Formula; Functional; Remark; Dens. [g/cc]
amorphous Sn61In18Zn12W9 oxide; ML-r2SCAN+rVV10; a learned potential made the glass; 6.62
a-Si79P21; ML-r2SCAN meta-GGA; a learned potential made the glass; 3.35